Machine-learning estimates, not calculations

film of Pt₆Si₅ (001) on LaPb₃ (111) by ML-predicted r2SCAN+rVV10 -> work of separation (WoS) 2.3 J/m2
MoO₂ (100) (tugarinovite type)/W (110) interface by ML-predicted r2SCAN+rVV10 (remark: this method has passed no lab check, and failed one on pairs that react) -> interfacial cleavage energy 2.8 J/m2
film of Ti₃AlC (100) on VB₂ (101̄2) by ML-predicted r2SCAN+rVV10 -> work of separation (WoS) 4.81 J/m2
film of LaRu₂ (100) on Nb₃Sn (110) by ML-predicted r2SCAN+rVV10 -> work of separation (WoS) 4.53 J/m2
film of Ac (111) on PtSn (101̄0) by ML-predicted r2SCAN+rVV10 -> work of separation (WoS) 2.28 J/m2
film of FeAl₆ (111) on YAg (100) by ML-predicted r2SCAN+rVV10 -> work of separation (WoS) 2.59 J/m2
film of Mo₂B (211) on Pt₂Si (112) by ML-predicted r2SCAN+rVV10 -> work of separation (WoS) 3.82 J/m2
film of Li (110) on Cr₂AlC (101̄0) by ML-predicted r2SCAN+rVV10 -> work of separation (WoS) 2.01 J/m2
film of BAsO₄ (100) on PbF₄ (001) by ML-predicted r2SCAN+rVV10 -> work of separation (WoS) 0.17 J/m2
film of Li (100) on Y₂Ti₂O₇ (100) by ML-predicted r2SCAN+rVV10 (remark: this method failed a lab check: work of separation) -> work of separation (WoS) 1.66 J/m2
film of Pd (100) on YB₁₂ (110) by ML-predicted r2SCAN+rVV10 -> work of separation (WoS) 4.09 J/m2
Ca(001) on LaOCl(001) (matlockite structure) by ML-predicted r2SCAN+rVV10 (remark: this method failed a lab check: a work of adhesion's change between two substrates) -> interfacial cleavage energy 0.45 J/m2
I4/mmm ZrH2(112) on P63/mmc Sr(10-11) by ML-predicted r2SCAN+rVV10 -> work of separation (WoS) 1.32 J/m2
film of Hf₂N₂S (0001) on 6H SiC (0001)B by ML-predicted r2SCAN+rVV10 -> work of separation (WoS) 1.92 J/m2
P63/mmc Ta2GaC(0001) on Pm-3m Ti3AlC(111) by ML-predicted r2SCAN+rVV10 -> work of separation (WoS) 6.26 J/m2
film of LaSF (001) on NaLuS₂ (101̄4) by ML-predicted r2SCAN+rVV10 -> work of separation (WoS) 1.06 J/m2